Rough figures, taken from calculations and perturbed at random.

This section concerns Fm-3m CaSe(100) on P-4m2 Si3Ge(210) [diamond structure (310)], whose conduction offset (film less substrate) in approximate r2SCAN+rVV10 with HSE06 band edges is about 1.22 eV.
Turning to As on Te's site next to As on Te's site in zinc-blende CdTe (F-43m) (remark: a lower state of As_Te–As_Te(+1) may be missing; the host may rearrange around As_Te(+1)), the approximate HSE06 hybrid DFT binding energy (positive if they attract) (As_Te(0) + As_Te(+1) → As_Te–As_Te(+1)) amounts to 0.7 eV.
If approximate r2SCAN meta-GGA is used for a N dopant on an O site adjacent to a Sr dopant on a Zr site (N_{O}–Sr_{Zr}) in monoclinic zirconia, the resulting lowest energy found relative to the nearest pair (charge -3, 4.05 Å apart) is -0.30 eV.
We consider a Ca dopant on an Al site adjacent to a Si dopant on an Al site (Ca_{Al}–Si_{Al}) in α-alumina, for which the approximate PBE0 transition level above valence band (0/-2) is 7.4 eV.
For reference, the approximate HSE06 hybrid DFT binding energy (positive if they attract) (between neutral defects) for an Al dopant on a Zn site adjacent to a N dopant on an O site (Al_{Zn}–N_{O}) in wurtzite zinc oxide (P63mc) is about 1.87 eV.
Estimated metastable transition level below conduction band (+1/0) for a Hf dopant on a Si site adjacent to a P dopant on a Si site (Hf_{Si}–P_{Si}) in alpha-quartz silica (P3221) (approximate HSE06 hybrid DFT): about 1.5 eV.
According to approximate HSE06 hybrid DFT, the binding energy (positive if they attract) (between neutral defects) for a Zr dopant on a Si site adjacent to a K interstitial defect (Zr_{Si}–K_{i}) in quartz (silica) (P3221) equals 0.8 eV.
Modelling a Cl dopant on an O site adjacent to interstitial O (Cl_{O}–O_{i}) in monoclinic zirconia (P21/c) with approximate HSE06 hybrid DFT, one finds that the transition level below conduction band (-1/-2) is about -0.28 eV.
This section concerns a Mn dopant on a Ga site adjacent to a Ga monovacancy (Mn_{Ga}–V_{Ga}) in wurtzite gallium nitride, whose transition level above valence band (0/-1) in approximate r2SCAN meta-GGA is about 1.2 eV.
Approximate HSE06 hybrid DFT predicts the transition level below conduction band (+1/-1) for a Hf dopant on a Zr site adjacent to a H interstitial defect (Hf_{Zr}–H_{i}) in monoclinic zirconia (P21/c) to be 1.24 eV.
Within the approximate dielectric-dependent hybrid+SOC approximation, the electron barrier from the first layer into the second for an AgNbO3/KNbO3 heterostructure grown on AgNbO3(001) (remark: this method failed a lab check: barrier for electrons) takes the value about -0.09 eV.
With approximate r2SCAN+rVV10 with HSE06 band edges, the hole barrier from the lower sheet into the upper for In2Se3-tet on WTe2 (remark: this method failed a lab check: barrier for holes) is about 0.2 eV.
Approximate r2SCAN meta-GGA puts the segregation energy per defect for the O-decorated Σ3(111) GB in Mo (interstitial position 2) at about -2.4 eV.
Within approximate r2SCAN+rVV10 with HSE06 band edges, the electron barrier for a L12 VRh3(111)/trigonal SnS2(0001) Schottky contact (remark: this method failed a lab check: a barrier's change between two metals on one substrate) comes to 0.76 eV.
With approximate r2SCAN+rVV10 with HSE06 band edges, the hole barrier from the lower sheet into the upper for a bilayer with LaOI on top of ZrSeS (remark: this method failed a lab check: barrier for holes) is about 0.74 eV.
The approximate r2SCAN meta-GGA value of the energy relative to the main interface site (in place of Ge, in the second atomic layer of Ge) for indium substituted for germanium or silicon at the interface of Ge grown on Si(001) (1.69×10¹⁴ per cm²) is -0.05 eV.
We report the approximate HSE06 hybrid DFT segregation energy (from the interior of In0.25Ga0.75As) for N substituting for As at the In0.25Ga0.75As/GaAs(001) heterointerface (1.56×10¹⁴ per cm²) as 0.01 eV.
